Surrogate-model predictions

surrogate HSE06 predicts that As-site O with an adjacent As vacancy with charge +2 in zinc-blende AlAs has a rate-limiting migration barrier of 2.54 eV.